Predictions of a model fitted to DFT (not calculations).

Calculations on 1L HfS2 contacted by Ti (0001) with ML-r2SCAN+rVV10 yield a unrelaxed work of separation of 3.16 J/m². Calculations on tetragonal CoCa3O8 (P-4) with ML-r2SCAN+U (remark: without LO-TO splitting) yield a highest zone-center phonon of 903 cm-1. Calculations on amorphous As19Ge74Se7 with ML-r2SCAN+D3 (remark: a learned potential made the glass) yield a formation energy of -0.04 eV/atom. With ML-HSE06, on the structure from r2SCAN, we obtain for MgNi3O6 (Cmmm) an electronic permittivity of 7.70. With ML-r2SCAN+U, we obtain for Ni16TeH4O24 (P21/c) an electron effective mass of 1.92 m_e. Calculations on the point defect H(i) in monoclinic Cu2CdSnSe2S2 (C2) with ML-r2SCAN with HSE06 band edges (remark: further charges may be stable) yield a transition level above valence band (+1/0) of 0.83 eV. Calculations on W5Si3/Si (001), with H segregation with ML-r2SCAN with HSE06 band edges (remark: this method failed a lab check) yield an electron barrier of 0.58 eV. With ML-r2SCAN+U, we obtain for Sr2AlSbS6 (P21) a formation energy of -1.41 eV/atom. With ML-r2SCAN+rVV10, we obtain for a Ca2AsI (10-14)/TbN (100) stack (remark: this method failed a lab check) a work of separation of 0.69 J/m². With an ML model of the study of a defect (r2SCAN, against HSE06's band edges), we obtain for the point defect C(i) in triclinic Ag3Cu3Ge2S8 (P1) (remark: further charges may be stable) a defect's formation energy in mid-gap, under the growth that favours it of 3.20 eV. With ML-r2SCAN meta-GGA, we obtain for the neutral point defect V(Tl) in trigonal Li3Ge2Tl4 (P-3m1) (μ_Tl at the Tl-rich limit) a formation energy of 0.38 eV. Calculations on amorphous 66.7ZnO-13In2O3-20.3ZrO2 (mol%) with ML-r2SCAN+rVV10 (remark: a learned potential made the glass) yield a density of 5.89 g/cm³. Calculations on amorphous Si65La15Y13Sc7 oxide with an ML model of a learned potential yield a density of 3.38 g/cm³. Calculations on two-layer AgAlP2Se6 with ML-r2SCAN+rVV10 (remark: this method failed a lab check) yield a work of separation of 0.257 J/m². Calculations on trigonal Na2MnCuH6 (P-3m1) with ML-r2SCAN meta-GGA yield an estimated band gap of 0.59 eV. With an ML model of a dielectric-dependent hybrid + spin-orbit coupling, we obtain for KTa0.25Nb0.75O3/LaGa0.5Sc0.5O3 on BiLuO3(001) (remark: this method failed a lab check) a hole barrier from the first layer into the second of 0.31 eV. Calculations on two-layer CaMgSb2Se6 with ML-r2SCAN+rVV10 (remark: this method failed a lab check) yield a work of separation of 0.299 J/m². With an ML model of a learned potential, we obtain for amorphous Ge30B19Te51 a density of 4.93 g/cm³. With ML-r2SCAN meta-GGA, we obtain for Nb3NiN2 (P63/mmc) a resistivity at 300 K of 73 μΩ cm. Calculations on the (11-23) surface of Th5Pb3Al (P63/mcm) with an ML model of the study of adsorption in HSE06+D4 (starting from r2SCAN's structures) yield an adsorption energy of H by HSE06+D4 of -1.11 eV. Calculations on triclinic Cu4InO4 (P1) with ML-r2SCAN meta-GGA yield a formation energy of -0.85 eV/atom. With ML-r2SCAN meta-GGA, we obtain for tetragonal Ho2Te2Mo3P4Pd2 (I4/mmm) a resistivity at 300 K of 56 μΩ cm. With ML-r2SCAN meta-GGA, we obtain for Li8SeS3O16 (Pbca) an electronic permittivity of 2.42. With ML-r2SCAN+rVV10, we obtain for amorphous 73.4ZnO-26.6Ta2O5 (mol%) (remark: a learned potential made the glass) a density of 7.00 g/cm³. Calculations on trigonal LaAlTeO6 (P-31c) with ML-r2SCAN meta-GGA yield a formation energy of -2.59 eV/atom. Calculations on the InP (110)/CuAlS2 (110) interface, lattice match 2 with ML-r2SCAN+rVV10 with HSE06 band edges yield a valence offset (film less substrate) of 0.40 eV. With ML-r2SCAN meta-GGA, we obtain for ErSb/SiGe (110) an interface energy of 0.93 J/m². With ML-r2SCAN+rVV10 with HSE06 band edges, we obtain for the cubic GaN (110)/WS2 (0001) interface, lattice match 2 a valence offset (film less substrate) of -1.00 eV. Calculations on amorphous 94SrO-6ZnO (mol%) with ML-r2SCAN+rVV10 (remark: a learned potential made the glass) yield a Young's modulus of 51.3 GPa. With ML-r2SCAN meta-GGA, we obtain for the crystalline Ta3Ni–Al2O3 interface (remark: a learned potential made the glass) a unrelaxed work of separation of 3.27 J/m². Calculations on the OsSi–HfSiO4 interface with ML-r2SCAN meta-GGA (remark: a learned potential made the glass) yield a unrelaxed work of separation of 0.88 J/m². With ML-r2SCAN meta-GGA, we obtain for amorphous Si62Ta20Al18 oxynitride with 39% N (remark: a learned potential made the glass) a formation energy of -2.12 eV/atom.